Surrogate-model predictions

When rhenium on the silicon site paired with germanium on the silicon site in 3C-SiC in F-43m, #216 is calculated with surrogate HSE06 (remark: shallow levels aren't counted), the (2+/+) CTL above the VBM is 1 eV.

We ran ML-HSE06 on a vacant nitrogen site paired with magnesium on the gallium site in hexagonal GaN and found that its association energy (positive means attraction) for EF at midgap is 0.95 eV.

We ran ML-predicted r²SCAN on Re_i migration in monoclinic HfO2 (+1 charge state) and found that its migration barrier is 3.16 eV.

When Be on Al's site next to Sn on Al's site in α-Al2O3 in R-3c is calculated with ML-HSE06, the association energy (positive means attraction) for neutral defects is 5.53 eV.